Machine-learning estimates, not calculations

[estimated HSE06] 4H-SiC (space group P63mc), pair made of Si-site Cd and a C-on-Si antisite defect (remark: shallow levels aren't counted): charge-state transition level (-1/-2) referenced to the VBM = 1.55 eV
[ML-HSE06] alpha-quartz SiO2, pair made of O-site N and Si-site Lu (remark: shallow levels aren't counted): charge-state transition level (+1/0) referenced to the VBM = 1.91 eV